crystal & symmetry & theory & spin splitting of the valence band [meV] \\
\hline
C$_{24}$H$_{20}$BGa & P$\bar{3}$, no. 147 & ML-r2SCAN + spin-orbit coupling & 0.00 \\
Al$_3$AsTe$_3$ & C2/m, no. 12 & ML-r2SCAN + spin-orbit coupling & 0.00 \\
AcSiSe3 & P21/c & ML-r2SCAN + spin-orbit coupling & 0.00 \\
FrBaSb & Pnma, no. 62 & ML-r2SCAN + spin-orbit coupling & 0.00 \\
Na$_3$Li$_3$In$_2$F$_{12}$ & P2$_1$, no. 4 & ML-r2SCAN + spin-orbit coupling & 0.18 \\
C$_{10}$H$_{11}$NO$_4$ & P$\bar{1}$, no. 2 & ML-r2SCAN + spin-orbit coupling & 0.00 \\
SrMgAsH & P3m1, no. 156 & ML-r2SCAN + spin-orbit coupling & 0.09 \\
NaAgV2O4F4 & P2/c & ML-r2SCAN + spin-orbit coupling & 0.00 \\